formula  symmetry  case  functional  remark  defect formation energy of the +2 charge state for EF at the valence band edge [eV]
orthorhombic Ge3LaN5  P212121  C replacing N, in the growth that favours it most  ML-r2SCAN with HSE06 band edges  further charges may be stable  0.85
orthorhombic B3O6Sc  Ibam  O-site vacancy, in the growth that favours it most  ML-r2SCAN with HSE06 band edges  further charges may be stable  -4.74
tetragonal BeMgS2  P-4m2  S on the Mg site, in the growth that favours it most  ML-r2SCAN with HSE06 band edges  further charges may be stable  0.28
rhombohedral CMg2N2O  R-3m  La replacing Mg, in the growth that favours it most  ML-r2SCAN with HSE06 band edges  further charges may be stable  -0.77
monoclinic Bi2Ca2O5  P21/c  Bi-site vacancy, in the growth that favours it most  ML-r2SCAN with HSE06 band edges  further charges may be stable  1.92
YAM (YAM)  -  interstitial Y, in the growth that favours it most  ML-r2SCAN with HSE06 band edges  further charges may be stable  -4.73
tetragonal Al2AsP  P-4m2  Ho replacing Al, in the growth that favours it most  ML-r2SCAN with HSE06 band edges  further charges may be stable  2.62
triclinic Cd2Ge4P2Sb8SrZn2  P1  Sb-site vacancy, in the growth that favours it most  ML-r2SCAN with HSE06 band edges  further charges may be stable  2.01
hexagonal In2SeTe  P-6m2  Te-site vacancy, in the growth that favours it most  ML-r2SCAN+rVV10 with HSE06 band edges  further charges may be stable  1.58
hexagonal CuGd3GeS7  P63  Gd on the Cu site, in the growth that favours it most  ML-r2SCAN with HSE06 band edges  further charges may be stable  -0.61
trigonal BaCa2MgO8Si2  P-3  Ca-site vacancy, in the growth that favours it most  ML-r2SCAN with HSE06 band edges  further charges may be stable  3.35
monoclinic BaO9TeW2  P21  N replacing O, in the growth that favours it most  ML-r2SCAN with HSE06 band edges  further charges may be stable  0.74
rhombohedral BiO6Ra2Sb  R-3  Sb on the Bi site, in the growth that favours it most  ML-r2SCAN with HSE06 band edges  further charges may be stable  -2.21
monoclinic gadolinium niobate (GdNbO4)  P2/c  interstitial Nb, in the growth that favours it most  ML-r2SCAN with HSE06 band edges  further charges may be stable  -3.49
Sc2W3O12  Pbcn  O vacancy, in the growth that favours it most  ML-r2SCAN with HSE06 band edges  further charges may be stable  -4.44
tetragonal Ga2O6Sr3  I4/mmm  O-site vacancy, in the growth that favours it most  ML-r2SCAN with HSE06 band edges  further charges may be stable  -3.89
orthorhombic BaO3Zn2  Immm  Mn replacing Zn, in the growth that favours it most  ML-r2SCAN with HSE06 band edges  further charges may be stable  -3.09
hexagonal K2Se9Si3Zr  P63/m  Se-site vacancy, in the growth that favours it most  ML-r2SCAN with HSE06 band edges  further charges may be stable  -0.09
Sr2MgMoO6  I4/m  Li on Sr's site, in the growth that favours it most  ML-r2SCAN with HSE06 band edges  further charges may be stable  0.73
monoclinic Ag2Se3Si  Cc  Si-site vacancy, in the growth that favours it most  ML-r2SCAN+rVV10 with HSE06 band edges  further charges may be stable  1.27
rhombohedral HfNb3O6  R-3  P replacing O, in the growth that favours it most  ML-r2SCAN with HSE06 band edges  further charges may be stable  2.60
Ag2BeSnS4  I-4  Co on Sn's site, in the growth that favours it most  ML-r2SCAN with HSE06 band edges  further charges may be stable  1.39
rhombohedral aluminum sulfide (Al2S3)  R-3c  S-site vacancy, in the growth that favours it most  ML-r2SCAN with HSE06 band edges  further charges may be stable  -2.37
monoclinic Rb6S25Ta4  C2/c  S-site vacancy, in the growth that favours it most  ML-r2SCAN+rVV10 with HSE06 band edges  further charges may be stable  0.47
monoclinic neodymium oxide (Nd2O3)  P21/c  interstitial O, in the growth that favours it most  ML-r2SCAN with HSE06 band edges  further charges may be stable  0.78
cubic Cd3MgS4  P-43m  Cd on the Mg site, in the growth that favours it most  ML-r2SCAN+rVV10 with HSE06 band edges  further charges may be stable  0.51
orthorhombic Ca2O5Sc2  Ima2  O-site vacancy, in the growth that favours it most  ML-r2SCAN with HSE06 band edges  further charges may be stable  -5.99
GaTaO4  C2/m  interstitial Ga, in the growth that favours it most  ML-r2SCAN with HSE06 band edges  further charges may be stable  -3.81
monoclinic strontium selenite (SrSeO3)  P21/m  Li replacing Sr, in the growth that favours it most  ML-r2SCAN with HSE06 band edges  further charges may be stable  1.44
Sr3CrO5  P4/ncc  Sr vacancy, in the growth that favours it most  ML-r2SCAN with HSE06 band edges  further charges may be stable  2.05
orthorhombic AlLiSeTe  I212121  Al-site vacancy, in the growth that favours it most  ML-r2SCAN+rVV10 with HSE06 band edges  further charges may be stable  1.40
monoclinic GeSSe  P21/c  Cr replacing Ge, in the growth that favours it most  ML-r2SCAN+rVV10 with HSE06 band edges  further charges may be stable  1.60